Machine-learning estimates, not calculations

| compound | case | functional | E_B (neutral) [eV] |
|---|---|---|---|
| monoclinic HfO2 | B_Hf-Zr_Hf complex | estimated HSE06 | 0.05 |